compound & theory & electron barrier [eV] \\
\hline
film of Mo (110) on PbO (001) & ML-r2SCAN+rVV10 with HSE06 band edges & 0.60 \\
film of Cd (0001) on α-cristobalite-type SiO2 (111) & ML-r2SCAN+rVV10 with HSE06 band edges & 4.55 \\
film of Fe (110) on Sc2Si2O7 (110) & ML-r2SCAN+rVV10 with HSE06 band edges & 1.82 \\
film of W (110) on rutile-type GeO2 (110) & ML-r2SCAN+rVV10 with HSE06 band edges & 0.77 \\